Surrogate-model predictions

compound; symmetry; case; theory; remark; result
SiC; P63mc; +1 state of Si-site Li with an adjacent Si vacancy, 4H; estimated r2SCAN; -; hopping barrier for long-range diffusion 4.22 eV
zircon, ZrSiO4; -; Be on the Zr site paired with Y replacing a Zr atom; estimated HSE06; shallow levels aren't counted; transition level above valence band (+1/0) 0.43 eV
wurtzite GaN; -; F substituting for N in the first coordination shell of the N vacancy; surrogate HSE06; -; fixed-charge binding energy for F_N(0) + v_N(+1) → F_N–v_N(+1) 0.74 eV
bixbyite In2O3; Ia-3; 1NN complex of one Be atom in place of a host In atom with an interstitial H atom; estimated HSE06; -; energy released by the reaction Be_In(-1) + H_i(+1) → Be_In–H_i(0) 1.11 eV
YOF; R-3m; Cr migration by the interstitial mechanism, rhombohedral, charge +3; ML-predicted HSE06; -; migration barrier 2.26 eV
β-Ga2O3; C2/m; extra K atom between lattice sites in the first coordination shell of Mo on the Ga sublattice; ML-HSE06; -; binding energy with the Fermi level at the host's own trapped hole's level -1.02 eV
alpha-Al2O3; R-3c; Ga substituting for Al next to Li in place of one Al atom; estimated HSE06; -; fixed-charge binding energy (q = 0) 0.09 eV
polar orthorhombic HfO2; -; K at an interstitial site directly beside a single F interstitial; ML-predicted HSE06; -; association energy for F_i(0) + K_i(+1) → F_i–K_i(+1) 0.3 eV
germanium; -; Al on Ge's site next to Br on Ge's site; ML-estimated HSE06; shallow levels aren't counted; +2/+1 level below the conduction band minimum 0.41 eV
cubic diamond (C); -; complex of Ge on the C site and the C vacancy; ML-predicted HSE06; shallow levels aren't counted; E(-1/-2) − E_VBM 3.04 eV
tetragonal SrTiO3; I4/mcm; complex of nitrogen at an oxygen site and a H_i interstitial; ML-estimated HSE06; shallow levels aren't counted; (+5/+4) level measured from the valence band maximum 1.26 eV
zinc-blende GaAs; -; B occupying one Ga site directly beside P substituting for As; surrogate HSE06; -; binding energy (positive if they attract) (B_Ga(0) + P_As(0) → B_Ga–P_As(0)) -0.12 eV
α-quartz SiO2; -; interstitial F as a nearest neighbour of the K interstitial; ML-HSE06; -; fixed-charge binding energy (q = +1) 0.4 eV
SnO; P4/nmm; +3 state of mobile interstitial In, tetragonal; estimated r2SCAN; -; long-range migration barrier 0.79 eV
Si2N2O; Cmc21; Se occupying one O site and the F-on-N substitution on neighbouring sites; ML-estimated HSE06; -; binding energy at E_F = the conduction band's bottom 0.51 eV
wurtzite AlN; -; single Si atom replacing N and B at a site normally held by Al side by side; ML-estimated HSE06; -; binding energy for B_Al(0) + Si_N(+3) → B_Al–Si_N(+3) 2.79 eV